Estimates, from a fitted model

Each compound, then its ML-estimated relative permittivity
As₈Br₂O₁₁ = 9
CaCu3O12Zr4 = 45
Sr₃ReO₆ = 18
BaMgTl₂B₆O₁₂ = 8
Mn₂NiMoO₆ = 16
Gd₃TaO₇ = 25
PbTi₀.₉Hf₀.₁O₃ = 120
RbZnSbO₄ = 7.6
AlBaO₃ = 16
Na₅Ga₂S₆ = 9
CaW₀.₉₇Mo₀.₀₃O₄ = 11
BCCs₃O₅ = 7.7
Sr₅P₃.₀₃Nb₀.₉₇O₁₅ = 10
Pr₀.₉Fe₀.₁Zn₂O₅ = 15
Ba₂YbNbCe₀.₀₁₈O₅.₉₆H₀.₀₈ = 34
SrHf(GeO₃)₃ = 10